amorphous Hf–Sr–Y–O (29.8 at.% Hf, 2.8 at.% Sr, 2.1 at.% Y and 65.4 at.% O)
functional: ML-DFT-r2SCAN
remark: a learned potential made the glass
static dielectric constant: 18.3

amorphous Si–Ca–O–N (25.8 at.% Si, 14.5 at.% Ca, 47.2 at.% O and 12.5 at.% N)
functional: ML-DFT-r2SCAN
remark: a learned potential made the glass
static dielectric constant: 8.6